Properties predicted by machine learning for materials that may not exist (not calculations).

[ML-r2SCAN meta-GGA] Au₂Ga₄V₂Ba [P3, trigonal]: plasma frequency = 2.05 eV
[ML-r²SCAN+rVV10] BiSnGaTe [R3m, rhombohedral]: plasma frequency = 0.62 eV
[ML-r2SCAN meta-GGA] LaB2Ge3 [I4/mmm]: plasma frequency = 4.45 eV
[ML-r2SCAN meta-GGA] NbTh3Mn4 [Pm-3m]: plasma frequency = 4.13 eV
[ML-r2SCAN meta-GGA] Tc₄Y₃Sb₄ [P-3m1, trigonal]: plasma frequency = 2.18 eV
[ML-r2SCAN meta-GGA] Ca4Ag3Ga [I4/mmm]: plasma frequency = 4.81 eV
[ML-r2SCAN meta-GGA] Zn₂Rh₄TiSc [P4/mmm, tetragonal]: plasma frequency = 3.91 eV
[ML-r2SCAN meta-GGA] Co₃Ti₅ [P4/mmm, tetragonal]: plasma frequency = 3.57 eV
[ML-r2SCAN meta-GGA] Rh₈Co₄Y₂₁C₂₇ [P-6, hexagonal]: plasma frequency = 1.43 eV
[ML-r2SCAN meta-GGA] Pd₂AgNi₁₂Ga₃Ba₆ [Pmm2, orthorhombic]: plasma frequency = 2.40 eV
[ML-r2SCAN meta-GGA] NbFeRuIr [Pmmm]: plasma frequency = 4.78 eV
[ML-r2SCAN meta-GGA] Y₅Ti₄ [P-3m1, trigonal]: plasma frequency = 1.72 eV